| Compound | Symmetry | Method | Best-axis ρλ [×10⁻¹⁶ Ω m²] |
|---|---|---|---|
| Ni3Mo2Pd3Pt3 | I4/mmm | ML-DFT-r2SCAN | 8.4 |